- ScNiRhGa (100) (space group F-43m, cubic): an ML model of the study of adsorption in HSE06 (starting from r²SCAN+rVV10's structures) HSE06 adsorption energy of C 1.90 eV
- La2BiTe (space group R-3m), (10-14) surface: ML-RPBE energy of oxygen adsorption with the revised Perdew–Burke–Ernzerhof (RPBE) functional -0.94 eV
- Fe5Al4Si (101) (space group P4/mmm, tetragonal): ML-r2SCAN r2SCAN-calculated nitrogen adsorption energy ΔE_N -1.00 eV
- RbPd9Ag6S2 (space group P-3), (0001) surface: ML-RPBE energy of hydrogen adsorption with the revised Perdew–Burke–Ernzerhof (RPBE) functional -0.12 eV
- Mo2VB2 (010) (space group Pnnm, orthorhombic): ML-RPBE RPBE adsorption energy of OH -1.34 eV
- MgBeSe2 (112) (space group P-4m2, tetragonal): an ML model of the study of adsorption in HSE06 (starting from r²SCAN+rVV10's structures) ΔE_ads(CO) at the HSE06 level -0.56 eV
- YNi4Cu (space group Cmmm), (120) surface: an ML model of the study of adsorption in HSE06 (starting from r²SCAN's structures) HSE06 adsorption energy of H -0.97 eV
- IrPr2Zn16 (space group R3m), (0001) surface: ML-RPBE energy of nitrogen adsorption with the revised Perdew–Burke–Ernzerhof (RPBE) functional -0.27 eV
- Pd2Ti4N3 (01-11) (space group P-3m1, trigonal): an ML model of the study of adsorption in HSE06 (starting from r²SCAN's structures) HSE06 adsorption energy of O -1.56 eV
- Ca3Co7B2 (10-11) (space group R-3m, rhombohedral): ML-RPBE energy of carbon adsorption with the revised Perdew–Burke–Ernzerhof (RPBE) functional 1.40 eV
- In5O6 (100) (space group C2/m, monoclinic): ML-RPBE energy of carbon adsorption with the revised Perdew–Burke–Ernzerhof (RPBE) functional 4.61 eV
- Ca5Ga5Sn (0001) (space group P-6m2, hexagonal): ML-r2SCAN r2SCAN-calculated sulfur adsorption energy ΔE_S -2.55 eV
- CoNi4Sb4Te (131) (space group Cmcm, orthorhombic): an ML model of the study of adsorption in HSE06 (starting from r²SCAN+rVV10's structures) ΔE_ads(CO) at the HSE06 level -1.68 eV
- Pt7InGe13 (space group R3), (10-17) surface: ML-RPBE energy of oxygen adsorption with the revised Perdew–Burke–Ernzerhof (RPBE) functional 0.39 eV
- Ag4Sn (space group I4/m), (121) surface: ML-r2SCAN r2SCAN-calculated sulfur adsorption energy ΔE_S -0.53 eV
- Er3NiPd2 (space group Pnma), (101) surface: ML-RPBE RPBE adsorption energy of CH3 0.23 eV
- Hf4InN2 (130) (space group Cmcm, orthorhombic): an ML model of the study of adsorption in HSE06+D4 (starting from r²SCAN's structures) S adsorption energy (HSE06+D4) -3.62 eV
- ordered NiGe1.5Si0.5 (100) (space group Fd-3m, cubic): ML-RPBE RPBE adsorption energy of CH3 0.56 eV
- Hf4RhZn3 (211) (space group P4/mmm, tetragonal): ML-RPBE energy of hydrogen adsorption with the revised Perdew–Burke–Ernzerhof (RPBE) functional -0.82 eV
- Mg3Pd20Sn6 (111) (space group Fm-3m, cubic): ML-RPBE energy of hydrogen adsorption with the revised Perdew–Burke–Ernzerhof (RPBE) functional -0.29 eV
- La8Al6Ga3Ru8 (space group Imm2), (100) surface: ML-r2SCAN r2SCAN-calculated hydrogen adsorption energy ΔE_H -0.90 eV
- PdSiO4 (100) (space group Cmmm, orthorhombic): an ML model of the study of adsorption in HSE06 (starting from r²SCAN's structures) ΔE_ads(NH3) at the HSE06 level -1.94 eV
- Ba6Cu3SnHgTe4Au (112) (space group I-4, tetragonal): ML-r2SCAN r2SCAN-calculated sulfur adsorption energy ΔE_S -1.74 eV
- Mg30CoMnO32 (111) (space group P4/mmm, tetragonal): an ML model of the study of adsorption in HSE06 (starting from r²SCAN's structures) ΔE_ads(CO) at the HSE06 level -0.83 eV
- TiVIr2 (111) (space group Amm2, orthorhombic): ML-RPBE energy of oxygen adsorption with the revised Perdew–Burke–Ernzerhof (RPBE) functional -1.66 eV
- TaIrAs (100) (space group Pnma, orthorhombic): ML-r2SCAN ΔE_ads(OH) at the r²SCAN level -1.40 eV
- FeCo3 (0001) (space group P3m1, trigonal): an ML model of the study of adsorption in HSE06+D4 (starting from r²SCAN's structures) H adsorption energy (HSE06+D4) -0.67 eV
- LiNi2 (110) (space group Immm, orthorhombic): ML-RPBE RPBE adsorption energy of CH3 0.46 eV
- AgZnIn4 (001) (space group P4/mmm, tetragonal): ML-RPBE energy of hydrogen adsorption with the revised Perdew–Burke–Ernzerhof (RPBE) functional 0.49 eV
- BiCuS2 (0001) (space group P3121, trigonal): ML-RPBE energy of carbon adsorption with the revised Perdew–Burke–Ernzerhof (RPBE) functional 4.28 eV
- La6CeSe2S6 (010) (space group Cmcm, orthorhombic): ML-r2SCAN r2SCAN-calculated hydrogen adsorption energy ΔE_H -0.07 eV
- CdIn2SnP4 (001) (space group I-42m, tetragonal): an ML model of the study of adsorption in HSE06 (starting from r²SCAN's structures) HSE06 adsorption energy of S -0.42 eV